Machine-learning estimates, not calculations

[ML-predicted r2SCAN+rVV10] cubic Rb2Te(111) with a ζ-Fe2N-type W2C(101) overlayer (remark: this method failed a lab check: work of separation): separation work = 0.84 J m⁻²
[ML-predicted r2SCAN+rVV10] Mn5Si3-type Ti5Si3(0001) with a cubic Nb3Pt(111) overlayer: separation work = 4.7 J m⁻²
[ML-predicted r2SCAN+rVV10] hexagonal ScB2(10-11) with a hexagonal Ti(10-10) overlayer: separation work = 3.87 J m⁻²
[ML-predicted r2SCAN+rVV10] tetragonal AgTcO4(101) with an orthorhombic CuTe(001) overlayer (remark: this method failed a lab check: work of separation): separation work = 0.45 J m⁻²
[ML-predicted r2SCAN+rVV10] orthorhombic AlInN2(100) [wurtzite (11-20)] with a cubic TaIr3(100) overlayer (remark: this method failed a lab check: work of separation): separation work = 4.48 J m⁻²
[ML-predicted r2SCAN+rVV10] Ru(0001) on MoB2(10−14) (rhombohedral MoB2 structure) (remark: this method has passed no lab check, and failed one on pairs that react): ideal work of separation (W_sep) = 4.28 J m⁻²
[ML-predicted r2SCAN+rVV10] cubic Yb(100) with a face-centered cubic Al(100) overlayer: separation work = 1.97 J m⁻²
[ML-predicted r2SCAN+rVV10] P6/mmm TaB2(0001) on I4/mcm CoSn2(101): separation work = 3.51 J m⁻²
[ML-predicted r2SCAN+rVV10] L12 VRh3(100) with a fcc Cu(100) overlayer: separation work = 3.93 J m⁻²
[ML-predicted r2SCAN+rVV10] I41md NbAs(001) on Amm2 SrNb6O16(010) (remark: this method failed a lab check: work of separation): separation work = 2.91 J m⁻²
[ML-predicted r2SCAN+rVV10] P63/mcm Hf5Al3N(10-11) on Pbcn AlTaO4(010) (remark: this method failed a lab check: work of separation): separation work = 1.99 J m⁻²
[ML-predicted r2SCAN+rVV10] tetragonal ZrH2(101) with a cubic YbHg(110) overlayer: separation work = 1.77 J m⁻²
[ML-predicted r2SCAN+rVV10] cubic SnF3(100) with a B1 KF(100) overlayer: separation work = 0.28 J m⁻²
[ML-predicted r2SCAN+rVV10] ilmenite-type CaSnO3(0001) with a cubic ThN(111) overlayer (remark: this method failed a lab check: work of separation): separation work = 3.68 J m⁻²
[ML-predicted r2SCAN+rVV10] body-centered tetragonal Pa(110) with a cubic TiW(100) [bcc (100)] overlayer: separation work = 3.76 J m⁻²
[ML-predicted r2SCAN+rVV10] orthorhombic Y3TaO7(100) with an orthorhombic BiTi8O7(010) overlayer (remark: this method failed a lab check: work of separation): separation work = 1.15 J m⁻²